Machine-learning estimates, not calculations

Sc3InN(100) (Pm-3m)/NbIr3(100) (Pm-3m) interface
functional: surrogate r²SCAN+rVV10
work of separation: 4.64 J/m²

TiN(100) (Fm-3m)/TiO(20-1) (C2/m) interface
functional: surrogate r²SCAN+rVV10
work of separation: 3.38 J/m²